Estimates, from a fitted model

Columns: ML-estimated formation enthalpy [eV/atom]; ML-estimated shear modulus [GPa]; ML-estimated room-temperature thermal conductivity [W/mK]; ML-estimated volume per atom [Å³]
RuY: -0.36, 46, 69, 19.6
Fe51Zr14: -0.19, 72, 17.2, 13.9
La2V4GeO15: -2.76, 33, 2.28, 13.6
Lu2O5Ti: -3.69, 70, 4.33, 13.3
Yb3Pd (Pm-3n): -0.51, 12, 3.06, 30
PdCl3: -0.55, 9, 2.96, 23
Ta0.9Nb0.1O0.89N: -2.07, 130, 5.7, 10.8
CSe2: 0.55, 2.8, 4.44, 29
Pd16Se7: -0.24, 32, 3.24, 16.4
Ca2Ba13: -0.03, 5.6, 10.5, 61
GeAg: 0.09, 27, 29.5, 18.5
Fe4GeS4: -0.53, 42, 2.22, 15.7
Ba3N2: -0.67, 14, 1.12, 28
Na2Tb3Cl11: -2.50, 11, 1.00, 26
AuGe2: 0.01, 34, 18.4, 19.2
Ce0.9La0.1O1.915: -3.81, 79, 8.0, 13.6
Sn3Fe2: -0.01, 48, 4.69, 18.3
AuCsBr4: -0.88, 4.7, 0.391, 36
GeCl2 (P212121): -0.92, 7.9, 1.47, 27
Ba2SO4 (I4/mmm): -2.69, 25, 1.67, 17.5
TlNaF4 (#62): -2.29, 20, 1.54, 13.0
ScGdLaH3O6: -2.85, 47, 1.84, 11.5
Yb5P2: -0.90, 25, 1.45, 28
Sr2Si2C: -0.33, 35, 4.07, 23